Properties predicted by machine learning for real and hypothetical materials (not first-principles results).

[ML-r²SCAN with HSE06 band edges] HfO2 [Pbca], Nb on Hf's site (remark: further charges may be stable): transition level above valence band (0/-1) = 4.34 eV